# Learned estimates of DFT results for real and hypothetical materials (not simulated directly)

Crystal  Symmetry  Functional  γ_surf [J m-2]
HoPr(0001) surface  #187  ML-r2SCAN  0.97